Estimated by a model fitted to DFT

4H-SiC, sodium on the silicon site next to magnesium on the silicon site; ML-HSE06; association energy for Mg_{Si}²⁻ + Na_{Si}²⁻ ⇌ (Mg_{Si}-Na_{Si})⁴⁻ (energy released on pairing) -1.35 eV